Machine-learned estimates follow: all values approximate what the named method would give, and none is a calculation or measurement. Some random noise has been added.

We consider B at an interstitial site and an interstitial W atom on neighbouring sites in fluorite CeO2 (remark: all defects neutral), for which the ML-HSE06 binding energy is 0.1 eV.
ML-HSE06 predicts the defect-pair binding energy for the W interstitial directly beside the Ta_i defect in Y2O3 (Ia-3) (remark: all defects neutral) to be 1.2 eV.
Method: ML-HSE06; property: neutral binding energy (referenced to the two isolated neutral defects, positive if pairing is favoured); structure: the nearest-neighbour pair of the Te-on-O substitution and a single Au atom replacing Hf in polar orthorhombic HfO2; value: 1.7 eV.
For a system consisting of the Ru_i defect at the LaSi/Ge(001) interface (remark: an idealized interface), the ML-r2SCAN interface segregation energy (lowest-energy interface site minus semiconductor bulk site) is -2.5 eV.
ML-HSE06 puts the pair binding strength (energy by which the neutral pair lies below its separate neutral constituents) for substitutional S as a nearest neighbour of Ba substituting for Ge in germanium at about 3.03 eV.
The ML-r2SCAN functional places the work of separation (relaxed, with the impurity staying on whichever surface gives the lower energy) for the Ni(111)/TiO2(101) (rutile structure) interface after the addition of Zr impurities at 8.0e14 cm⁻² (remark: not checked against measurements) at 3.1 J/m².
ML-HSE06 | a single Ni interstitial immediately neighbouring Ni substituting for Zn in ZnTe | defect binding energy (pair and separate parts all uncharged, positive means bound) | about 1.07 eV
For reference, the ML-HSE06 stepwise interstitial binding energy for an extra Cr atom between lattice sites attached to a vacant site bordered by one Si in substitutional positions in germanium (remark: all defects neutral) is 3.9 eV.
Note that the ML-HSE06 pair binding energy (energy of the isolated neutral defects minus that of the neutral pair) for one Pt atom in an interstitial position with a single S atom replacing O as its nearest neighbour in α-quartz SiO2 is 0.44 eV.
Our ML-r2SCAN+rVV10 estimate of the interfacial work of separation (both surfaces relaxed, impurity retained by the one that binds it more strongly) for Hf(0001) deposited over an amount of B equivalent to 2/3 ML on HfO2(111) (baddeleyite structure) (remark: this method failed a lab check: a work of adhesion's change between two substrates) is 1.8 J/m².
For the segregation energy (final minus initial energy as the dopant leaves the semiconductor interior for the best interface site) for an extra Cl atom between lattice sites at an interface site in the Al (fcc)/Ge(001) stack (remark: an idealized interface), the ML-r2SCAN value is -2.64 eV.
For reference, the ML-HSE06 pairing energy (isolated neutral defects minus neutral pair, positive if bound) for a pair of adjacent defects in monolayer WSe2 comprising one Ru atom in place of a host W atom and a single Cr adatom is about 2.5 eV.
For an overlayer of Cr(110) on bixbyite-type Y2O3(110) with B at 7.6 atoms per nm² at the buried interface (remark: this method failed a lab check: a work of adhesion's change between two substrates), we find the ML-r2SCAN+rVV10 relaxed separation work (lower of the values for leaving the impurity on the film or on the substrate) to be about 1.6 J/m2.
According to ML-HSE06, the pairing energy (isolated neutral defects minus neutral pair, positive if bound) for a single C interstitial paired with a single O vacancy at nearest-neighbour distance in rutile GeO2 equals 2.75 eV.
Property: segregation energy (energy change on moving the dopant from inside the semiconductor to its most stable interface site); system: the Cr_i defect at the Ge(001) face beneath a layer of ScGe (remark: an idealized interface); ML-r2SCAN value: about -2.10 eV.
